Surrogate-model predictions

1. orthorhombic Co2Si(100) deposited on fcc Cu(100): surrogate r²SCAN+rVV10 interfacial work of separation 3.74 J/m2
2. cubic CaTe(100) deposited on rhombohedral GaBO3(10-14): surrogate r²SCAN+rVV10 interfacial work of separation 0.73 J/m2
3. Fm-3m TiN(100) on P63/mmc Lu(0001): surrogate r²SCAN+rVV10 interfacial work of separation 2.57 J/m2
4. I41/amd Sn(100) on C2/c Cu6Sn5(110): surrogate r²SCAN+rVV10 interfacial work of separation 1.37 J/m2
5. film of Ce(111) on Ti-terminated PbTiO3(100) (tetragonal perovskite type): surrogate r²SCAN+rVV10 (remark: this method failed a lab check: a work of adhesion's change between two substrates) interfacial work of separation 2.44 J/m2
6. hexagonal Ni3N(0001) deposited on tetragonal FePt(101): surrogate r²SCAN+rVV10 interfacial work of separation 4.45 J/m2
7. cubic GeTe(110) deposited on cubic PtP2(100): surrogate r²SCAN+rVV10 interfacial work of separation 0.93 J/m2
8. hexagonal Pt2Si3(0001) deposited on tetragonal YB4(110): surrogate r²SCAN+rVV10 interfacial work of separation 3.36 J/m2
9. monoclinic CoGe(001) deposited on orthorhombic CaCl2(010): surrogate r²SCAN+rVV10 (remark: this method failed a lab check: work of separation) interfacial work of separation 0.78 J/m2
10. F-43m GaAs(110) on I4/mmm SnF4(001): surrogate r²SCAN+rVV10 interfacial work of separation 0.22 J/m2
11. ferroelectric orthorhombic ZrO2(100) deposited on cubic Rb2PtCl6(100): surrogate r²SCAN+rVV10 interfacial work of separation 0.23 J/m2
12. cubic TiW(100) [bcc (100)] deposited on rhombohedral Bi2Te3(0001): surrogate r²SCAN+rVV10 (remark: this method failed a lab check: work of separation) interfacial work of separation 2.26 J/m2
13. P6/mmm YSi2(11-20) on R-3m RbErS2(0001): surrogate r²SCAN+rVV10 (remark: this method failed a lab check: work of separation) interfacial work of separation 0.32 J/m2
14. rock-salt NdTe(100) deposited on body-centered tetragonal In(110): surrogate r²SCAN+rVV10 interfacial work of separation 0.95 J/m2
15. film of Pt3Sn(111) on Ta-terminated Ta2AlC(0001) (211 MAX type): surrogate r²SCAN+rVV10 (remark: this method has passed no lab check, and failed one on pairs that react) interfacial work of separation 4.75 J/m2
16. tetragonal K2MgH4(001) deposited on cubic Mg3NF3(100): surrogate r²SCAN+rVV10 interfacial work of separation 1.26 J/m2